Estimated by a model fitted to DFT

Task: estimate the surrogate HSE06 result for Fe on Hf's site next to P on Si's site in zircon-type HfSiO4.
Answer: binding energy of the complex formed via Fe_Hf(+1) + P_Si(+1) → Fe_Hf–P_Si(+2) -0.34 eV